Estimates, from a fitted model

# ML-estimated tensile modulus [GPa]; ML-estimated formation enthalpy [eV/atom]; ML-estimated Debye temperature Θ_D [K]
La2Yb2Y2Si6O21: 170, -3.56, 488
Tm2Ni12Al1.4P5.6: 200, -0.77, 405
Hf0.1Nb0.9B2: 532, -0.77, 818
Ba(NiPb2)2: 54, -0.25, 158
Nb2AlC0.99S0.01: 284, -0.55, 561
Ca5SiC2: 68, -0.33, 373
Ce2Fe2Si2C: 156, -0.64, 344
ErZr4Al3Sn2C5: 236, -0.73, 491
Ta2.5Mn0.5: 216, -0.05, 280
Nb1.4Mn1.6: 221, -0.15, 413
CoBiSeO: 84, -0.73, 207
ZnH6C5O8: 29.2, -0.91, 334
Pb2LuNbO6: 131, -2.47, 304
Ti0.6O0.4C: 338, -1.18, 828
MnMg13: 57, 0.01, 384
Bi5B9TeO23: 83, -2.09, 340